1. antifluorite potassium sulfide: ML-r2SCAN+rVV10 shifted to the HSE06 gap n(0) 1.75
2. TiVCuIr (P4mm, tetragonal): ML-r2SCAN mean sound velocity vm 3.12 km/s
3. MnCoRuSn (F-43m, cubic): ML-r2SCAN imaginary part of the interband dielectric function at 1.25 eV 18.7
4. melt-quenched amorphous Nb0.35Bi0.28Zr0.23W0.14O2.175: ML-r2SCAN+rVV10 (remark: a learned potential made the glass) cation coordination number (mean) 5.76